Calculated results with some random noise added

Q: What does approximate hybrid DFT (HSE06) give for a F–Al defect pair (F<sub>O</sub>–Al<sub>Si</sub>) in quartz (SiO<sub>2</sub>) (P3<sub>2</sub>21)?
A: The pairing energy for Al<sub>Si</sub><sup>0</sup> + F<sub>O</sub><sup>+</sup> → (Al<sub>Si</sub>–F<sub>O</sub>)<sup>+</sup> (positive means attraction) is 1.08 eV.

Task: estimate the approximate hybrid DFT (HSE06) result for a vacancy–Al defect pair (v<sub>O</sub>–Al<sub>Hf</sub>) in ferroelectric orthorhombic HfO<sub>2</sub>.
Answer: pairing energy for Al<sub>Hf</sub><sup>0</sup> + v<sub>O</sub><sup>2+</sup> → (Al<sub>Hf</sub>–v<sub>O</sub>)<sup>2+</sup> (positive means attraction) 0.91 eV

Q: What does approximate hybrid DFT (HSE06) give for a H–vacancy defect pair (H<sub>i</sub>–v<sub>Al</sub>) in θ-Al<sub>2</sub>O<sub>3</sub>?
A: The pairing energy for v<sub>Al</sub><sup>0</sup> + H<sub>i</sub><sup>+</sup> → (v<sub>Al</sub>–H<sub>i</sub>)<sup>+</sup> (positive means attraction) is 0.93 eV.